{"formula": "ZrTePd3Pt", "sg": "P-1", "xc": "ML-r²SCAN", "total solar absorptance of an opaque surface [%]": 47}
{"formula": "Y9In6FeNiGe3Ir9", "sg": "Amm2", "xc": "ML-r²SCAN", "total solar absorptance of an opaque surface [%]": 45}
{"formula": "Sc4Nb15Cr5C22", "sg": "C2/m", "xc": "ML-r²SCAN", "total solar absorptance of an opaque surface [%]": 46}
{"formula": "Ba4Rh2AuZn", "sg": "P-6m2", "xc": "ML-r²SCAN", "total solar absorptance of an opaque surface [%]": 51}